Machine-learned estimates follow: all values approximate what the named method would give, and none is a calculation or measurement. Some random noise has been added.

When bismuth on the Si sublattice at the plane of contact between YPt2 (relaxed from COD 2310882) and Si (110) (remark: an idealized interface) is treated with ML-r²SCAN, the bulk-to-interface transfer energy (dopant energy at the best interface site minus that in the semiconductor) is -1.0 eV.
In ML-r²SCAN, the dopant segregation energy (positive if the dopant prefers the semiconductor interior to every interface site) associated with a single gold interstitial at the buried interface of ZrIr2-covered Si (100) (remark: an idealized interface) is -2.0 eV.
In ML-r²SCAN, the best-site segregation energy (interface minus semiconductor interior) associated with Sc3Si5 on SiGe (110) with the Fe_i defect at the interface (remark: an idealized interface) is -3.4 eV.
For the energy of segregation (dopant at the optimal interface site minus dopant in the semiconductor) for the phosphorus-on-Ge substitution at the interface of GdSi on Ge (100) (remark: an idealized interface), the ML-r²SCAN value is -2.96 eV.
Checked the ML-r²SCAN interface segregation energy for carbon on a host lattice site at the plane of contact between Ta2Si and Si (100) (remark: an idealized interface) and got -0.93 eV.
Modelling interstitial molybdenum in the interfacial region of FeB4 (relaxed from COD 1512396)/Si (110) (remark: an idealized interface) with ML-r²SCAN, one finds that the interface segregation energy is about -2.0 eV.
As for an interface between Pd2B and Si (100) containing substitutional bismuth on the Si site (remark: an idealized interface), the dopant segregation energy with ML-r²SCAN comes out at -0.88 eV.
ML-r²SCAN predicts the minimum segregation energy (interface minus semiconductor interior, at the most favourable site) for interstitial zinc in the interfacial region of PtSn4 (relaxed from COD 1522862)/Si (110) (remark: an idealized interface) to be -2.2 eV.
Checked the ML-r²SCAN best-site segregation energy for molybdenum at an interstitial site sitting between the amorphous Sc0.6La0.4O1.5 film and the Si (100) surface (remark: an idealized interface; a learned potential made the glass) and got -0.2 eV.
Turning to aluminum on the Si sublattice at the interface of Hf2Cu on Si (100) (remark: an idealized interface), the ML-r²SCAN interfacial dopant segregation energy amounts to -1.4 eV.
For the dopant segregation energy for the Mo_i defect at the interface of amorphous Sc0.8Y0.2O1.5 on Si (100) (remark: an idealized interface; a learned potential made the glass), the ML-r²SCAN value is about 0.2 eV.
Question: For Ag3Sn on Si (100) with an extra fluorine atom between lattice sites at the interface (remark: an idealized interface), what is the dopant segregation energy (positive if the dopant prefers the semiconductor interior to every interface site) in ML-r²SCAN? Answer: -1.55 eV.
The interface segregation energy (referenced to the dopant inside the semiconductor, negative if the best interface site attracts it) for interstitial gold placed at the ScGa-on-SiGe (110) interface (remark: an idealized interface), according to ML-r²SCAN, is about -2.32 eV.
For a single carbon interstitial in the interfacial region of Bi/Si (111) (remark: an idealized interface), the segregation energy (energy change on moving the dopant from inside the semiconductor to its most stable interface site) expected from ML-r²SCAN is -1.0 eV.
For reference, the ML-r²SCAN energy of segregation (dopant at the optimal interface site minus dopant in the semiconductor) for an interstitial tungsten atom at the amorphous TixSi1−xO2 (x = 0.8)/SiGe (100) interface (remark: an idealized interface; a learned potential made the glass) is -1.0 eV.
